Machine-learning estimates, not calculations

Ti$_{3}$SiC$_{2}$(0001) (P6$_{3}$/mmc) on top of Cs$_{2}$O(0001) (R$\bar{3}$m) by estimated r2SCAN+rVV10 (remark: this method failed a lab check: work of separation) -> work of separation 0.69 J/m²
BaO(100) (Fm$\bar{3}$m) on top of YScO$_{3}$(001) (Pnma) by estimated r2SCAN+rVV10 -> work of separation 0.9 J/m²
V(100) (Im$\bar{3}$m) on top of LiI(100) (Fm$\bar{3}$m) by estimated r2SCAN+rVV10 (remark: this method failed a lab check: work of separation) -> work of separation 0.65 J/m²
TaP(001) (I4$_{1}$md) on top of PrPt$_{2}$(111) (Fd$\bar{3}$m) by estimated r2SCAN+rVV10 -> work of separation 3.9 J/m²
WC(10$\bar{1}$0) (P$\bar{6}$m2) on top of PbBi$_{2}$S$_{4}$(001) (Pnma) by estimated r2SCAN+rVV10 (remark: this method failed a lab check: work of separation) -> work of separation 1.37 J/m²
I4/mcm SrS2(112) on Pm-3m BaZrO3(100) by estimated r2SCAN+rVV10 -> work of separation 1.06 J/m²
P-31m BaSb2O6(10-11) on Pnma YFeO3(100) by estimated r2SCAN+rVV10 -> work of separation 1.44 J/m²
CoPt(001) (P4/mmm) on top of ZrMo$_{2}$O$_{8}$(20$\bar{1}$) (C2/c) by estimated r2SCAN+rVV10 (remark: this method failed a lab check: work of separation) -> work of separation 1.96 J/m²
Ni$_{5}$Ge$_{3}$(110) (C2) on top of ScCl$_{3}$(0001) (R$\bar{3}$) by estimated r2SCAN+rVV10 (remark: this method failed a lab check: work of separation) -> work of separation 0.45 J/m²
Pbam Ru5Si3(100) on Pm-3m ScAl3(100) by estimated r2SCAN+rVV10 -> work of separation 4.29 J/m²
Cu$_{6}$Sn$_{5}$(100) (C2/c) on top of Nb$_{3}$Al$_{2}$C(110) (P4$_{1}$32) by estimated r2SCAN+rVV10 -> work of separation 2.9 J/m²
Rb$_{2}$P$_{3}$(111) (Fmmm) on top of ZrO$_{2}$(111) (Fm$\bar{3}$m) by estimated r2SCAN+rVV10 -> work of separation 0.57 J/m²
W$_{2}$B(211) (I4/mcm) on top of CoGe(001) (C2/m) by estimated r2SCAN+rVV10 -> work of separation 4.57 J/m²
R-3m Bi2GeTe4(0001) on P63/mmc SrCuAs(11-20) by estimated r2SCAN+rVV10 -> work of separation 0.65 J/m²
Pt$_{3}$Si(11$\bar{1}$) (C2/m) on top of ZrIr$_{3}$(100) (Pm$\bar{3}$m) by estimated r2SCAN+rVV10 -> work of separation 4.54 J/m²
SiS$_{2}$(010) (Ibam) on top of AlAs(110) (F$\bar{4}$3m) by estimated r2SCAN+rVV10 -> work of separation 0.21 J/m²
GdSb(100) (Fm$\bar{3}$m) on top of LiZn(100) (Fd$\bar{3}$m) by estimated r2SCAN+rVV10 -> work of separation 1.73 J/m²
PdCoO$_{2}$(01$\bar{1}$2) (R$\bar{3}$m) on top of ScPt$_{3}$(110) (Pm$\bar{3}$m) by estimated r2SCAN+rVV10 -> work of separation 2.44 J/m²
La(001) coating on TaN(10$\bar{1}$1) (ε-TaN type) by estimated r2SCAN+rVV10 (remark: this method has passed no lab check, and failed one on pairs that react) -> work of separation 2.74 J/m²
Ca(111) coating on baryte-type BaSO$_{4}$(100) by estimated r2SCAN+rVV10 (remark: this method failed a lab check: a work of adhesion's change between two substrates) -> work of separation 1.03 J/m²
ScPt$_{3}$(100) (Pm$\bar{3}$m) on top of NdCd(110) (Pm$\bar{3}$m) by estimated r2SCAN+rVV10 -> work of separation 3.66 J/m²
Pd$_{2}$B(010) (Pnnm) on top of MgAu(110) (Pm$\bar{3}$m) by estimated r2SCAN+rVV10 -> work of separation 2.58 J/m²
Ta$_{3}$Al$_{2}$C(100) (P4$_{1}$32) on top of GeAsSe(001) (Pnna) by estimated r2SCAN+rVV10 (remark: this method failed a lab check: work of separation) -> work of separation 1.77 J/m²
TaB(010) (Cmcm) on top of PbTe(100) (Fm$\bar{3}$m) by estimated r2SCAN+rVV10 (remark: this method failed a lab check: work of separation) -> work of separation 2.45 J/m²
Mo$_{5}$Si$_{3}$(110) (I4/mcm) on top of Na$_{3}$P(0001) (P6$_{3}$/mmc) by estimated r2SCAN+rVV10 (remark: this method failed a lab check: work of separation) -> work of separation 1.22 J/m²
BaAg$_{5}$(11$\bar{2}$1) (P6/mmm) on top of ScS(100) (Fm$\bar{3}$m) by estimated r2SCAN+rVV10 -> work of separation 0.88 J/m²
I4/mcm Mo5Si3(101) on P42/mnm MgF2(101) by estimated r2SCAN+rVV10 (remark: this method failed a lab check: work of separation) -> work of separation 0.99 J/m²
In(101) (I4/mmm) on top of YOF(0001) (R$\bar{3}$m) by estimated r2SCAN+rVV10 (remark: this method failed a lab check: work of separation) -> work of separation 0.31 J/m²
Ti$_{3}$InN(100) (Pm$\bar{3}$m) on top of BP(110) (F$\bar{4}$3m) by estimated r2SCAN+rVV10 (remark: this method failed a lab check: work of separation) -> work of separation 2.77 J/m²
NiSb(10$\bar{1}$0) (P6$_{3}$/mmc) on top of Bi$_{2}$Te$_{2}$Se(0001) (R$\bar{3}$m) by estimated r2SCAN+rVV10 (remark: this method failed a lab check: work of separation) -> work of separation 0.34 J/m²
Ti$_{2}$AlN(0001) (P6$_{3}$/mmc) on top of PdGa(100) (P2$_{1}$3) by estimated r2SCAN+rVV10 -> work of separation 3.74 J/m²
Ru(0001) coating on paratellurite-type TeO$_{2}$(101) by estimated r2SCAN+rVV10 (remark: this method failed a lab check: a work of adhesion's change between two substrates) -> work of separation 1.39 J/m²